Neural-network predictions

Crystal, Symmetry, Functional, Result
O12 Tm5 U2, C2/m, ML-r2SCAN, elastic stiffness C44 72 GPa
Fe2 In1 Na3 O6, C2/m, ML-r2SCAN+U, D_calc 4.8 g/cc